Formula; Space group; System; Method; Frequency below which heat is carried (50%) [cm-1]
Sr4SnS5; No. 79; at a temperature of 300 K; ML-r2SCAN+rVV10; 46.3
Sr3CoRhO6; No. 15; at a temperature of 300 K; ML-r2SCAN+U; 58.5
Sr2MgB6O12; R-3; at 300 K; ML-DFT (r2SCAN); 62.7
Cu4GaP8; C2221; at 300 K; ML-DFT (r2SCAN); 39.9
BaGd2GeO5; No. 127; at a temperature of 300 K; ML-DFT (r2SCAN); 52.2
HfZrNi2O6; P63; at 300 K; ML-r2SCAN+U; 60.6
Sc4N2SeO2; C2/m; at 300 K; ML-DFT (r2SCAN); 86.1
CuGeOF; No. 26; at a temperature of 300 K; ML-DFT (r2SCAN); 40.6
Cs3HgH5; I4/mcm; at 300 K; ML-DFT (r2SCAN); 26.9
NaAsSe2; No. 59; at a temperature of 300 K; ML-r2SCAN+rVV10; 45.3
ScAsSe3; P21/m; at 300 K; ML-r2SCAN+rVV10; 38.4
Sr2Ag(PO4)2; C2/m; at 300 K; ML-DFT (r2SCAN); 51.9
SrCa5S6; No. 12; at a temperature of 300 K; ML-r2SCAN+rVV10; 76.1
Ca6Co(CN2)2N3; No. 18; at a temperature of 300 K; ML-DFT (r2SCAN); 75.1
RbLaNb2O7; P4/mmm; at 300 K; ML-DFT (r2SCAN); 81.6
K2SrBr4; Pnma; at 300 K; ML-r2SCAN+rVV10; 26.1
Ca2TiPtO6; No. 146; at a temperature of 300 K; ML-r2SCAN+U; 68.0
rubidium hexafluorostannate (Rb2SnF6); No. 136; at a temperature of 300 K; ML-DFT (r2SCAN); 36.6
CaCu4Sn4As2S6; No. 10; at a temperature of 300 K; ML-r2SCAN+rVV10; 37.3
Mg2RhNbO6; R3; at 300 K; ML-DFT (r2SCAN); 79.7
MnVMo2O6; No. 146; at a temperature of 300 K; ML-r2SCAN+U; 72.9
BaCe(CO3)F2; No. 176; at a temperature of 300 K; ML-DFT (r2SCAN); 47.4
LiBa2GaSe4; No. 121; at a temperature of 300 K; ML-DFT (r2SCAN); 38.9
Hf4Ag7F29; No. 11; at a temperature of 300 K; ML-DFT (r2SCAN); 34.7